# ML estimates (not first-principles results)

compound, symmetry, theory, ν
BiAlTeO6, "P-31c, trigonal", ML-r2SCAN+U, 0.285
La2YMg5, "I4/mmm, tetragonal", ML-r²SCAN, 0.282
Sr3PN5, "I4/mcm, tetragonal", ML-r²SCAN, 0.248
Mn2VGaCu7Ag3, "P-31m, trigonal", ML-r²SCAN, 0.356
Sm2Rh3Al5, "Ibam, orthorhombic", ML-r²SCAN, 0.316
Zr2Ti2PC2, "Cmcm, orthorhombic", ML-r²SCAN, 0.224
Sr2SnGa4Ge3, "P-4m2, tetragonal", ML-r²SCAN, 0.373
Hf2Ta3FeAu3, "P-3m1, trigonal", ML-r²SCAN, 0.346
Na3Y(BO3)2, "P2_1/c, monoclinic", ML-r²SCAN, 0.312
Sr8Al2Zn3Pd2, Cmce, ML-r²SCAN, 0.294
CrCoAs2, "Pmc2_1, orthorhombic", ML-r²SCAN, 0.212
C7H6P4MnS2, "P2_1/c, monoclinic", ML-r2SCAN+rVV10, 0.271
CuMg2NiO4, "Imma, orthorhombic", ML-r2SCAN+U, 0.267
Y3Ag4Si2, "C2/m, monoclinic", ML-r²SCAN, 0.288
NiPd6Zn5, "Cmmm, orthorhombic", ML-r²SCAN, 0.346
AuSn3S6, P21/m, ML-r2SCAN+rVV10, 0.311
Cu2ReCl6, C2/c, ML-r²SCAN, 0.293
La2MgAl3, "R-3m, rhombohedral", ML-r²SCAN, 0.203
Ru3In2Pb, "P4/mmm, tetragonal", ML-r²SCAN, 0.308
Zn2Rh, "Cmcm, orthorhombic", ML-r²SCAN, 0.325
ZnIn, "P6_3/mmc, hexagonal", ML-r²SCAN, 0.338
NbNiPd2, "P4/mmm, tetragonal", ML-r²SCAN, 0.333
AlGaTe8P2, P-1, ML-r2SCAN+rVV10, 0.263
Zr12CrGa2FePt2, "P-62m, hexagonal", ML-r²SCAN, 0.347
Zn3S4, "Fd-3m, cubic", ML-r²SCAN, 0.357
FrO, "R3, rhombohedral", ML-r2SCAN+rVV10, 0.361
AgPdAu9, "I-4m2, tetragonal", ML-r²SCAN, 0.425
MgBe7Te8, "R-3, rhombohedral", ML-r2SCAN+rVV10, 0.246
Y3Ta3PdCu2, "P-62m, hexagonal", ML-r²SCAN, 0.333
Ti2ZnIr, "Fm-3m, cubic", ML-r²SCAN, 0.388
La8ZnAl2, "Immm, orthorhombic", ML-r²SCAN, 0.322
Tc2As3, "P-1, triclinic", ML-r²SCAN, 0.246